Neural-network predictions for known or invented materials (not simulated directly):

Ca2Sc5Ga16Ni9Pt3 (P4/mmm) by ML-r²SCAN → plasmonic quality −ε1/ε2 at 633 nm 0.14